compound  functional  remark  ΔV$_{th}$ [V]
amorphous SiO$_2$/HfO$_2$ gate stack with 75% Sn–25% Tc oxide dipole layer  ML-r²SCAN  a learned potential made the glass; this method failed a lab check; the HfO2 is largely crystalline  -0.068
amorphous SiO$_2$/HfO$_2$ gate stack with 75% Nb–25% Tl oxide dipole layer  ML-r²SCAN  a learned potential made the glass; this method failed a lab check; the HfO2 is largely crystalline  -0.426
amorphous SiO$_2$/HfO$_2$ gate stack with 50% Hg–50% Zr oxide dipole layer  ML-r²SCAN  a learned potential made the glass; this method failed a lab check; the HfO2 is largely crystalline  -0.564
amorphous SiO$_2$/HfO$_2$ gate stack with 75% Bi–25% Te oxide dipole layer  ML-r²SCAN  a learned potential made the glass; this method failed a lab check; the HfO2 is largely crystalline  -0.699
amorphous SiO$_2$/HfO$_2$ gate stack with 50% Cs–50% Te oxide dipole layer  ML-r²SCAN  a learned potential made the glass; this method failed a lab check; the HfO2 is largely crystalline  -1.497
amorphous SiO2/HfO2 with an oxide layer of 50% La and 50% Sr, at 10.9×10¹⁴ cations/cm²  ML-r²SCAN  a learned potential made the glass; this method failed a lab check; the HfO2 is largely crystalline  -0.957
amorphous SiO2/HfO2 with an oxide layer of 75% W and 25% Dy  ML-r²SCAN  a learned potential made the glass; this method failed a lab check; the HfO2 is largely crystalline  -0.201
amorphous SiO2/HfO2 with an oxide layer of 75% Ti and 25% Lu  ML-r²SCAN  a learned potential made the glass; this method failed a lab check; the HfO2 is largely crystalline  -0.063
amorphous SiO$_2$/HfO$_2$ gate stack with 50% Ta–50% W oxide dipole layer  ML-r²SCAN  a learned potential made the glass; this method failed a lab check; the HfO2 is largely crystalline  -0.231
amorphous SiO$_2$/HfO$_2$ gate stack with 50% Nd–50% V oxide dipole layer  ML-r²SCAN  a learned potential made the glass; this method failed a lab check; the HfO2 is largely crystalline  -0.335
amorphous SiO$_2$/HfO$_2$ gate stack with 75% Nd–25% Ag oxide dipole layer  ML-r²SCAN  a learned potential made the glass; this method failed a lab check; the HfO2 is largely crystalline  -0.780
amorphous SiO2/HfO2 with an oxide layer of 75% Ti and 25% Na  ML-r²SCAN  a learned potential made the glass; this method failed a lab check; the HfO2 is largely crystalline  -0.597